Throughout this document, values are a machine-learned model's estimates of what the named functional would produce, not calculations or measurements. Some random noise has been added.

If you need the pair dissociation energy (energy needed to split the neutral pair into isolated neutral defects) for the first-neighbour pair formed by F on the O sublattice and B occupying one Hf site in hafnon, HfSiO4, ML-HSE06 gives 6.33 eV.
We consider the nearest-neighbour configuration of the As-on-Hf substitution and a single Ta atom replacing Hf in HfO2 (Pca21) (remark: all defects neutral), for which the ML-HSE06 pair binding energy is 1.35 eV.
According to ML-HSE06, the binding energy (drop in energy from two distant neutral defects to one neutral pair) for a defect pair in ZnS with H at a site normally held by S next to one Sc atom in place of a host Zn atom equals 1.8 eV.
With the ML-HSE06 functional, the neutral-pair binding energy (positive when the pair is more stable than its separate neutral parts) for a pair of adjacent defects in α-quartz SiO2 comprising one As atom in place of a host O atom and the C-on-O substitution works out to 2.0 eV.
Result for the As_O substitutional defect in the first coordination shell of an interstitial O atom in CeO2, ML-HSE06 level, binding energy (drop in energy from two distant neutral defects to one neutral pair): about 1.2 eV.
In the ML-HSE06 description of the Ca_Si substitutional defect next to an extra Zr atom between lattice sites in zircon, ZrSiO4 (remark: all defects neutral), the defect-pair binding energy is 9.9 eV.
Within ML-HSE06, the binding energy (drop in energy from two distant neutral defects to one neutral pair) for a complex of one O atom in an interstitial position and vanadium on the Al sublattice at nearest-neighbour separation in α-Al2O3 comes to 5.52 eV.
The ML-HSE06 value of the neutral complex binding energy for C at a site normally held by P paired with the Ni_In substitutional defect at nearest-neighbour distance in zinc-blende InP is about -0.68 eV.
